Machine-learning estimates for materials that may not exist (not simulated directly)

ML-r2SCAN gives S in the Ta matrix (T = 400 K) a Gibbs free energy of grain boundary segregation of -2.29 eV.
ML-r2SCAN predicts that Mn in Ti at 600 K has a Gibbs free energy of grain boundary segregation of -0.17 eV.
ML-r2SCAN gives Be in the Cu matrix (T = 900 K) a Gibbs free energy of grain boundary segregation of -0.39 eV.
ML-r2SCAN predicts that Re in the Ti matrix (T = 450 K) has a Gibbs free energy of grain boundary segregation of -0.43 eV.
ML-r2SCAN gives Rh in the Co matrix (T = 600 K) a Gibbs free energy of grain boundary segregation of -0.23 eV.
ML-r2SCAN gives Se in Ni at 450 K a Gibbs free energy of grain boundary segregation of -0.94 eV.
ML-r2SCAN predicts that Sc in the Au matrix (T = 900 K) has a Gibbs free energy of grain boundary segregation of -0.14 eV.
ML-r2SCAN predicts that Re in the Mo matrix (T = 850 K) has a Gibbs free energy of grain boundary segregation of -0.27 eV.
ML-r2SCAN predicts that P in the Ir matrix (T = 600 K) has a Gibbs free energy of grain boundary segregation of -1.78 eV.
ML-r2SCAN predicts that Co in hcp Co at 900 K has a Gibbs free energy of grain boundary segregation of -0.10 eV.
ML-r2SCAN gives H in the Ti matrix (T = 550 K) a Gibbs free energy of grain boundary segregation of 0.01 eV.
ML-r2SCAN gives Rh in the Cu matrix (T = 550 K) a Gibbs free energy of grain boundary segregation of -0.13 eV.
ML-r2SCAN predicts that Tl in the Ti matrix (T = 450 K) has a Gibbs free energy of grain boundary segregation of -0.35 eV.
ML-r2SCAN predicts that I in the Co matrix (T = 600 K) has a Gibbs free energy of grain boundary segregation of -1.27 eV.
ML-r2SCAN predicts that Rh in the Ta matrix (T = 750 K) has a Gibbs free energy of grain boundary segregation of -0.59 eV.
ML-r2SCAN predicts that Na in the Ta matrix (T = 600 K) has a Gibbs free energy of grain boundary segregation of -1.02 eV.